These calculated values have been blurred a little, so none is exact

Within approximate HSE06, Sr on Hf's site next to interstitial H in monoclinic HfO2 in P21/c (remark: the host may rearrange around Sr_Hf–H_i(+2); a lower state of Sr_Hf–H_i(+2) may be missing; the host may rearrange around Sr_Hf–H_i(+1)) is found to have a +2/+1 thermodynamic level (from VBM) of 0.07 eV.